Estimates for ideal, clean interfaces

Calculations on P63/mcm Ta5N6(0001) on Cmcm ZrGe2(010) with surrogate r²SCAN+rVV10 yield an interfacial work of separation of 2.94 J m⁻². Calculations on Ba2Nb5O9(001) [P4/mmm]/BaZrN2(001) [P4/nmm] with surrogate r²SCAN+rVV10 (remark: this method failed a lab check: work of separation) yield an interfacial work of separation of 2.76 J m⁻². With surrogate r²SCAN+rVV10, we obtain for YSi2(10-10) [P6/mmm]/YSi(001) [Cmcm] an interfacial work of separation of 1.84 J m⁻². Calculations on P-3m1 TiSe2(0001) on P6/mmm LaZn5(0001) with surrogate r²SCAN+rVV10 yield an interfacial work of separation of 1.21 J m⁻². With surrogate r²SCAN+rVV10, we obtain for Y3Ge5(001) [Fdd2]/PdHg(101) [P4/mmm] an interfacial work of separation of 1.98 J m⁻². Calculations on the interface between Sr(111) and orthorhombic perovskite-type LaGaO3(100) with surrogate r²SCAN+rVV10 (remark: this method failed a lab check: a work of adhesion's change between two substrates) yield an interfacial work of separation of 1.87 J m⁻². Calculations on I4/mcm Co2B(110) on R3m Sb2TeSe2(0001) with surrogate r²SCAN+rVV10 (remark: this method failed a lab check: work of separation) yield an interfacial work of separation of 2.06 J m⁻². With surrogate r²SCAN+rVV10, we obtain for TiSe(10-10) [P63/mmc]/MgAl2Se4(0001) [R-3m] (remark: this method failed a lab check: work of separation) an interfacial work of separation of 0.22 J m⁻². With surrogate r²SCAN+rVV10, we obtain for Y2C(0001) [R-3m]/RuTe2(111) [Pa-3] (remark: this method failed a lab check: work of separation) an interfacial work of separation of 2.66 J m⁻². Calculations on Ta(110) [Im-3m]/Mo2N(100) [I41/amd] with surrogate r²SCAN+rVV10 yield an interfacial work of separation of 4.65 J m⁻². With surrogate r²SCAN+rVV10, we obtain for Mo3Ga(110) [Pm-3n]/V(110) [Im-3m] an interfacial work of separation of 5.4 J m⁻². With surrogate r²SCAN+rVV10, we obtain for Pm-3m MgAu(110) on I-42d ZnCN2(110) (remark: this method failed a lab check: work of separation) an interfacial work of separation of 0.87 J m⁻². With surrogate r²SCAN+rVV10, we obtain for YB4(001) [P4/mbm]/BN(100) [F-43m] (remark: this method failed a lab check: work of separation) an interfacial work of separation of 3.77 J m⁻². With surrogate r²SCAN+rVV10, we obtain for YbHg(110) [Pm-3m]/MgTiO3(10-14) [R-3] (remark: this method failed a lab check: work of separation) an interfacial work of separation of 1.56 J m⁻². With surrogate r²SCAN+rVV10, we obtain for Au(110) [Fm-3m]/Pt2Si3(0001) [P63/mmc] an interfacial work of separation of 2.26 J m⁻². With surrogate r²SCAN+rVV10, we obtain for Zr(0001) [P63/mmc]/Rb2Te(111) [Fm-3m] (remark: this method failed a lab check: work of separation) an interfacial work of separation of 0.66 J m⁻².